ML-r2SCAN meta-GGA gives intermetallic NaMg in Pm-3m, no. 221 a formation enthalpy of 0.1 eV/atom.